Estimated by a model fitted to DFT

{"compound": "WN(10-10) deposited on Sc₂Se₃(001)", "method": "ML-estimated r²SCAN+rVV10", "remark": "this method failed a lab check: work of separation", "work per unit area to separate the interface into two free surfaces [J m-2]": 0.61}
{"compound": "ThTe(110) deposited on YMg(100)", "method": "ML-estimated r²SCAN+rVV10", "work per unit area to separate the interface into two free surfaces [J m-2]": 1.81}